Predictions of a model fitted to DFT for known or invented materials (not simulated directly)

Crystal, Symmetry, System, Functional, Remark, Result
(101) B5CaNaO9 surface, No. 14, from the bulk band edges, ML-HSE06 hybrid DFT, -, IP 8.16 eV
BaS, No. 225, "vacancy-mediated S self-diffusion, path: the easiest", ML-r²SCAN on a learned potential's paths, -, migration energy 1.54 eV
film of Ti3Cu4 on AlN (0001), -, -, ML-r²SCAN with HSE06 band edges, this method failed a lab check, n-type barrier height 2.81 eV
(201) Ba3CrHf5N7 surface, No. 59, -, ML-r2SCAN meta-GGA, -, E_vac − EF 2.45 eV
B2Ta, No. 141, -, ML-r2SCAN meta-GGA, -, bulk resistivity at room temperature 9.7 micro-ohm cm
a-Te0.71Si0.11Ga0.1As0.08, -, -, ML-r²SCAN+D3, a learned potential made the glass, predicted electronic band gap ignoring tail states 1.04 eV
Zr3O3P2, Cm, F on O's site, ML-r²SCAN with HSE06 band edges, further charges may be stable, transition level ε(0/+1) measured from the VBM 1.63 eV
ZrTiSn2O6, C2/c, -, ML-HSE06 hybrid DFT, -, predicted electronic band gap 2.74 eV
(001) Cr2NiPt surface, No. 51, -, ML-r2SCAN meta-GGA, -, surface energy σ 1.98 J/m²
At2Te2Th, No. 2, -, ML-r²SCAN+rVV10, -, bulk modulus B 15.5 GPa
NaNbO3, R-3, -, ML-r2SCAN meta-GGA, -, bulk modulus B 88 GPa
CrLa4Ni4O24Ru3Sr4, No. 2, -, ML-r²SCAN+U, -, bulk modulus B 163 GPa
(120) AuCaGaO4 surface, No. 33, -, ML-r2SCAN meta-GGA, -, IP 5.61 eV
"amorphous zinc strontium lanthanum oxynitride (Sr/(Zn+Sr+La) = 0.38, La/(Zn+Sr+La) = 0.16, N/(N+O) = 0.75)", -, -, ML-r²SCAN with HSE06's shift, a learned potential made the glass; this method failed a lab check, predicted Tauc optical gap 2.26 eV
NiPd3Se4Te4, No. 156, -, ML-r²SCAN+rVV10, -, G 24.6 GPa
GaS6Sc3, No. 36, Ga_S center, ML-HSE06 hybrid DFT, further charges may be stable, transition level ε(0/+1) measured from the VBM 2.08 eV
F8Ge2Si, No. 12, -, ML-r²SCAN+rVV10, -, heat of formation -2.77 eV atom⁻¹
Re4TiW5, No. 5, -, ML-r2SCAN meta-GGA, -, predicted electronic band gap 0.00 eV
a-S0.71Te0.16Ge0.13, -, -, ML-r2SCAN meta-GGA, a learned potential made the glass, static dielectric constant ε0 8.4
F8TeTi, No. 19, -, ML-r²SCAN+rVV10, -, hole eff. mass 7.1 m_e
O in Al at 400 K, -, -, ML-r2SCAN meta-GGA, -, grain boundary segregation free energy -0.37 eV
Ba3Br2Cu2O4, No. 51, -, ML-HSE06 hybrid DFT, -, predicted electronic band gap 2.68 eV
CdGa2HgSb2Te2, No. 160, -, ML-r²SCAN+rVV10, -, bulk modulus B 48.0 GPa
"junction between La0.5Bi0.5InO3 and LaSc0.25Lu0.75O3, coherently strained to (001)-oriented LaYO3", -, -, an ML model of a dielectric-dependent hybrid with spin–orbit coupling, this method failed a lab check, conduction band offset of LaSc0.25Lu0.75O3 with respect to La0.5Bi0.5InO3 2.25 eV